Estimates, from a fitted model

ML-estimated band gap [eV]
AlRbSe2 | 3.5
InAgGeS4 | 2.6
Al1.94Ga0.06O3 | 8.4
cubic Mg1.8Zn0.2Si [Fm-3m] | 0.8
CeTm0.75Pr0.25S3 | 1.3
magnesium metastannate | 4.6
BaHo2CdO5 | 4.0
NiO7TaTe2 | 3.5
Ir4Cu2Ho2Se8S3 | 0.69
Sr0.3NbZn0.7S2N | 1.6
In0.9AgSn0.1O2 | 3.0
AgGa0.28In0.72Te2 | 1.1
K2Sb3AgSe6 | 1.4
Rh2NdClO4 | 1.6
Ag2NaTe4As | 0.8
RbTi0.3W1.7O6 | 3.3
EuBa3(OH)6Cl3 | 3.3
CoGe2Eu2O8 | 3.1
monoclinic Mo2WBaO9 [P21] | 2.0
PbBi0.34Sb1.66Te4 | 0.22
SrGa2Se4 [Imma] | 2.8
KHoSiO3F2 | 7.2
KP4N7 | 4.8
Ag2Zr3TeS6 | 1.3